Estimates, from a fitted model

# ML-estimated total thermal conductivity [W/(m K)]; ML-estimated bulk modulus [gigapascals]; ML-estimated volume per atom [Å³]; ML-estimated heat of formation [eV/atom]; ML-estimated Young's modulus [GPa]
CoNi0.94Cu0.06O2, 25.4, 195, 9.61, -1.27, 206
ZnGeP0.59As1.41, 5.9, 74, 21.7, -0.25, 107
MnSbTe, 2.49, 33.1, 26.0, -0.32, 57
MgCoSO, 4.70, 78, 14.79, -1.58, 96
CaSe3, 1.30, 36.0, 25.0, -1.09, 49.9
NaPC4O8, 2.23, 21.2, 13.33, -1.48, 26.3
SnIF (space group Pnma, #62), 0.82, 21.9, 27.3, -1.39, 23.6
B4Se9, 3.62, 14.2, 23.3, -0.19, 23.4